Rough figures, taken from calculations and perturbed at random.

What does approximate DFT-r2SCAN give for the migration barrier (within the (0 0 1) plane) of vacancy-mediated vanadium diffusion on the tantalum sublattice in WC-type tantalum mononitride (P-6m2)? 3.18 eV.
Estimated conduction offset (film less substrate) for the GaSe (0001) (P6_3/mmc)/rhombohedral Sb2Te3 (0001) interface (approximate r2SCAN+rVV10 with HSE06 band edges): 0.9 eV.
In the approximate DFT-HSE06 description of diffusion of the Bi_C-V_C complex in diamond-cubic carbon (Fd-3m, charge state -1) (remark: r2SCAN's barrier changed by -0.99 eV from the smaller supercell to the larger, so it may not be converged in the cell's size), the migration barrier (in all three dimensions) is about 10.64 eV.
For a system consisting of monolayer InSe on HfSiS (remark: this method failed a lab check: a barrier's change between two contacts, against spectra), the approximate r2SCAN+rVV10 with HSE06 band edges electron barrier is 0.2 eV.
Evaluating the energy relative to the main interface site (as an interstitial, in the interface) for interstitial F at the GaP/Si(001) interface (sheet concentration of 1.69×10¹⁴ atoms/cm²) with approximate DFT-HSE06 gives -0.06 eV.
